Neural-network predictions for materials that may not exist:

## a-Ge–As–Se (30 at.% Ge, 33 at.% As and 37 at.% Se)
ML-r2SCAN with HSE06's shift results
remark: a learned potential made the glass; this method failed a lab check
estimated Tauc gap: 1.03 eV

## amorphous Si46Al39B15 oxynitride with 30% N
ML-r2SCAN with HSE06's shift results
remark: a learned potential made the glass; this method failed a lab check
estimated Tauc gap: 5.48 eV

## amorphous hafnium silicon oxide (Si/(Hf+Si) = 0.25)
ML-r2SCAN with HSE06's shift results
remark: a learned potential made the glass; this method failed a lab check
estimated Tauc gap: 5.70 eV

## a-Ge–As–Te (27 at.% Ge, 6 at.% As and 67 at.% Te)
ML-r2SCAN with HSE06's shift results
remark: a learned potential made the glass; this method failed a lab check
estimated Tauc gap: 0.57 eV